Provenance: each value below was estimated by a machine-learned model emulating the named method, and none was calculated or measured. Some random noise has been added.

Question: For a single phosphorus atom replacing Si at the interface of Ca on Si(001) (remark: an idealized interface), what is the segregation energy in surrogate r2SCAN? Answer: -1.5 eV.
Surrogate r2SCAN puts the segregation energy for the sodium interstitial at the amorphous ErLaO3/Si(001) interface (remark: an idealized interface; a learned potential made the glass) at about -3.43 eV.
Going by surrogate r2SCAN, the interface segregation energy (lowest-energy interface site minus semiconductor bulk site) for a single niobium interstitial sitting between the amorphous Ga2O3 film and the Si3Ge(001) surface (remark: an idealized interface; a learned potential made the glass) should be -1.5 eV.
With exchange and correlation described by surrogate r2SCAN, the interfacial segregation energy (energy at the preferred interface site, taking the semiconductor interior as zero) for an interstitial niobium atom at an interface site in the Sr (fcc)/Si(110) stack (remark: an idealized interface) is about -1.8 eV.
If surrogate r2SCAN is used for a single hydrogen interstitial sitting between the Zr5Pb3 (relaxed from COD 1522609) film and the Si(001) surface (remark: an idealized interface), the resulting best-site segregation energy (interface minus semiconductor interior) is -1.5 eV.
Surrogate r2SCAN interfacial segregation energy (energy at the preferred interface site, taking the semiconductor interior as zero) for boron occupying one Ge site in the interfacial region of TiAl3/Ge(001) (remark: an idealized interface): about -1.0 eV.
For the dopant segregation energy (best interface site relative to the semiconductor interior, negative if the interface is preferred) of one chromium atom in an interstitial position at the TiAl2/Si(111) interface (remark: an idealized interface), surrogate r2SCAN yields about -2.24 eV.
With exchange and correlation described by surrogate r2SCAN, the segregation energy (minimum dopant energy over interface sites minus its energy within the semiconductor) for substitutional bismuth on the Si site placed at the YIn3 (relaxed from COD 1539399)-on-Si(001) interface (remark: an idealized interface) is -1.8 eV.
[surrogate r2SCAN] The segregation energy per atom (most stable interface position minus a position inside the semiconductor) for substitutional boron at the interface of Ni2Ga3 on Si(110) (remark: an idealized interface) is about -0.70 eV.
Turning to the lithium interstitial at the interface between YSb (rock salt) and Si(001) (remark: an idealized interface), the surrogate r2SCAN segregation energy (dopant energy at the best interface site minus that inside the semiconductor) amounts to about -0.8 eV.
The segregation energy (final minus initial energy as the dopant leaves the semiconductor interior for the best interface site) for one vanadium atom in an interstitial position at the interface that Si(001) forms with LaC2 (relaxed from COD 4124622) (remark: an idealized interface), according to surrogate r2SCAN, is about -1.6 eV.
For fluorine at an interstitial site at the plane of contact between amorphous HfO2 and Si(001) (remark: an idealized interface; a learned potential made the glass), the dopant segregation energy (positive if the dopant prefers the semiconductor interior to every interface site) expected from surrogate r2SCAN is -2.4 eV.
Turning to the amorphous Al2Ti2O7/Si(001) interface with gallium on the Si sublattice (remark: an idealized interface; a learned potential made the glass), the surrogate r2SCAN segregation energy (dopant energy at the best interface site minus that inside the semiconductor) amounts to 0.3 eV.
